Learned estimates of DFT results for possibly hypothetical materials

When SrGeSc2O6 (P-1) is calculated with ML-r2SCAN+U, the width of the largest phonon bandgap is 39 cm-1. We ran ML-r2SCAN+U on CaCoTh2O6 (R-3) and found that its width of the largest phonon bandgap is 14 cm-1. When Ta2AlV2OF21 (C2/c) is calculated with ML-r2SCAN+U+rVV10, the width of the largest phonon bandgap is 145 cm-1. We ran ML-r2SCAN+U on VPO4 (Cmcm) and found that its width of the largest phonon bandgap is 194 cm-1. When Rb4Gd6V12Sn6O41 (P-1) is calculated with ML-r²SCAN, the width of the largest phonon bandgap is 20 cm-1. When SiN2 (Pnma) is calculated with ML-r2SCAN+rVV10, the width of the largest phonon bandgap is 59 cm-1. We ran ML-r²SCAN on MgSiN2 (Pna2_1) and found that its width of the largest phonon bandgap is 41 cm-1. When PdCo4Ca6Ba3F30 (P-4) is calculated with ML-r2SCAN+U, the width of the largest phonon bandgap is 9 cm-1. When In2Ba5O9Cl2 (P6_3/mmc) is calculated with ML-r²SCAN, the width of the largest phonon bandgap is 146 cm-1. When Cu10FeZn9Zr (P2/m) is calculated with ML-r²SCAN, the width of the largest phonon bandgap is 2 cm-1. We ran ML-r²SCAN on Ga2BiTlS6 (P2_1) and found that its width of the largest phonon bandgap is 22 cm-1. When MnSrOTe (Pnma) is calculated with ML-r2SCAN+rVV10, the width of the largest phonon bandgap is 152 cm-1. We ran ML-r²SCAN on NiFeTi2Sb2 (R3m) and found that its width of the largest phonon bandgap is 10 cm-1. We ran ML-r²SCAN on CaCoP2O7 (P-1) and found that its width of the largest phonon bandgap is 171 cm-1. We ran ML-r²SCAN on BiMg3YO6 (C2/c) and found that its width of the largest phonon bandgap is 0 cm-1. We ran ML-r²SCAN on Ta7Ni6 (R-3m) and found that its width of the largest phonon bandgap is 5 cm-1. We ran ML-r²SCAN on HfOS (P2_13) and found that its width of the largest phonon bandgap is 117 cm-1. We ran ML-r²SCAN on ScNb3As6O24 (R3) and found that its width of the largest phonon bandgap is 231 cm-1. When Hg2KNaAs2 (P-3m1) is calculated with ML-r2SCAN+rVV10, the width of the largest phonon bandgap is 12 cm-1. We ran ML-r²SCAN on BaSrInO3F (P-3m1) and found that its width of the largest phonon bandgap is 13 cm-1. When TaRhMnO6 (P4_2nm) is calculated with ML-r2SCAN+U, the width of the largest phonon bandgap is 64 cm-1. We ran ML-r²SCAN on Cu6Zn3Hf2Li (Pm-3n) and found that its width of the largest phonon bandgap is 73 cm-1. We ran ML-r²SCAN on cubic ZrOS and found that its width of the largest phonon bandgap is 93 cm-1. When UAgSmO5 (C2) is calculated with ML-r²SCAN, the width of the largest phonon bandgap is 24 cm-1.